Calculated results with some random noise added

alpha-Al2O3, Y at an Al site next to an Y atom occupying an Al site | approximate HSE06 | thermodynamic charge transition level (+2/+1) from the valence band: 0.38 eV